Y3BeO (Cmcm) / ML-r2SCAN meta-GGA / bulk modulus 73 GPa
La3ZrGaWO11 (C2/c) / ML-r2SCAN meta-GGA / bulk modulus 158 GPa
Ca11LaZnIn4Ge4 (P-3m1) / ML-r2SCAN meta-GGA / bulk modulus 39.2 GPa
Ca7S4 (C2/m) / ML-r2SCAN meta-GGA / bulk modulus 37.8 GPa
BaRaTa4O12 (P4/mbm) / ML-r2SCAN+rVV10 / bulk modulus 190 GPa
Na2FeVO4 (I-4m2) / ML-r2SCAN+U / bulk modulus 135 GPa
Pm5Lu2Sc3Si5O25 (P212121) / ML-r2SCAN meta-GGA / bulk modulus 146 GPa
Cs3Na2Be5Cl15 (Pbcm) / ML-r2SCAN+rVV10 / bulk modulus 17.2 GPa
CaSc2S (P4/nmm) / ML-r2SCAN meta-GGA / bulk modulus 52 GPa
NH4HS2O7 (P21/c) / ML-r2SCAN+rVV10 / bulk modulus 20.8 GPa
SrCoSi (P4/nmm) / ML-r2SCAN+rVV10 / bulk modulus 39.1 GPa
TiAl3 (I4/mmm) / ML-r2SCAN meta-GGA / bulk modulus 116 GPa
CsV3O6 (R3) / ML-r2SCAN meta-GGA / bulk modulus 65 GPa
Sc2OsRh (Fm-3m) / ML-r2SCAN+rVV10 / bulk modulus 171 GPa
SrCa3Y4C12 (P31m) / ML-r2SCAN meta-GGA / bulk modulus 83 GPa
Mg6NiMnO8 (P4/mmm) / ML-r2SCAN+U / bulk modulus 170 GPa